These notes report only estimates from a machine-learned model of what the named methods would give, not calculations or measurements. Some random noise has been added.

The value we adopt for the ML-predicted r2SCAN dopant segregation energy (positive if the dopant prefers the semiconductor interior to every interface site) of interstitial Nb at the interface that SiGe(110) forms with TaB2 (remark: an idealized interface) is -2.61 eV.
As for Ge substituting for Si in the interfacial region of ScAl3/Si(110) (remark: an idealized interface), the interfacial segregation energy (energy at the preferred interface site, taking the semiconductor interior as zero) with ML-predicted r2SCAN comes out at -0.1 eV.
Entry for a single Cu interstitial at the interface between Ta2AlC and Si(001) (remark: an idealized interface): ML-predicted r2SCAN dopant segregation energy (best interface site relative to the semiconductor interior, negative if the interface is preferred) = about -1.99 eV.
The short answer is that the ML-predicted HSE06 pair stabilization energy (energy saved by combining two neutral defects into a neutral complex) for interstitial Cl and Si substituting for As side by side in InGaAs2 (P-4m2) is 0.8 eV.
We report the ML-predicted HSE06 neutral binding energy (referenced to the two isolated neutral defects, positive if pairing is favoured) for a single Al atom replacing Si and Ni occupying one Ge site in adjacent positions in the SiGe, ordered as zinc blende (the real alloy is random) lattice as 0.1 eV.
At the ML-predicted HSE06 level, the binding energy for B substituting for Si paired with Br at a site normally held by Si at nearest-neighbour distance in SiGe, ordered as zinc blende (the real alloy is random) (remark: all defects neutral) is about 1.5 eV.
If ML-predicted HSE06 is used for La2O3 with the In-on-La substitution sitting right next to a single Hf atom replacing La, the resulting neutral-pair binding energy (positive when the pair is more stable than its separate neutral parts) is 0.8 eV.
Here the work of separation for the Ba(110)/LaB6(111) (calcium hexaboride structure) interface with 6.7e14 N atoms per square centimetre (remark: not checked against measurements) is given by ML-predicted r2SCAN as about 1.94 J/m².
Question: For the 1NN complex of B at an interstitial site with one P atom in place of a host N atom in wurtzite AlN (remark: all defects neutral), what is the binding energy in ML-predicted HSE06? Answer: 0.8 eV.
Based on ML-predicted HSE06, the neutral complex binding energy for one P atom in place of a host As atom adjacent to one Mo atom in place of a host In atom in InGaAs2 is estimated at about 0.1 eV.
For reference, the ML-predicted r2SCAN relaxed adhesion energy (work per area to split the interface, minimized over which surface keeps the impurity) for an overlayer of Ir(111) on KCl(001) (rock salt structure) with 0.73 ML of O at the buried interface (remark: not checked against measurements) is about 0.2 J/m².
[ML-predicted r2SCAN] The interfacial dopant segregation energy for interstitial Pd at the interface that Ge(110) forms with Rh (fcc) (remark: an idealized interface) is about -1.6 eV.
For reference, the ML-predicted r2SCAN energy of segregation (dopant at the optimal interface site minus dopant in the semiconductor) for Al substituting for Si located at the SiGe(110)/Nb3Ga2 boundary (remark: an idealized interface) is -1.0 eV.
The solute segregation energy (energy with the dopant at its preferred interface site less that with it in the semiconductor) for S at an interstitial site at the buried interface of AuZn-covered Si(110) (remark: an idealized interface), according to ML-predicted r2SCAN, is -1.38 eV.
Going by ML-predicted HSE06, the pair dissociation energy (energy needed to split the neutral pair into isolated neutral defects) for CeO2 containing a vacant O site and Na substituting for Ce as nearest neighbours should be 3.90 eV.
